ML-r2SCAN+rVV10 with HSE06 band edges predicts that the RhTe2/1L SnS junction (remark: this method failed a lab check) has an electron barrier of 1.53 eV.

ML-r2SCAN+rVV10 with HSE06 band edges gives the Pd(110)/1L Bi2Se3 junction (remark: this method failed a lab check) an electron barrier of -0.43 eV.

ML-DFT (r2SCAN) gives orthorhombic GaGe3La4Pd4Sr [Amm2] a bulk modulus of 74 GPa.

ML-DFT (r2SCAN) gives a-Al-Y-B-Ge-O (cation ratio Al:Y:B:Ge = 74:13:8:5) (remark: a learned potential made the glass) a static dielectric constant of 9.5.